compound & space group & method & estimated electronic band gap [eV] \\
\hline
BiGa2O5 & #129 & ML-r2SCAN+rVV10 & 0.00 \\
Ca3Ga21Ni5Pt10 & #215 & ML-r²SCAN & 0.00 \\
Fe2Co2NiIrGa2 & #115 & ML-r²SCAN & 0.00 \\
CdTi2O5 & #156 & ML-r²SCAN & 2.78 \\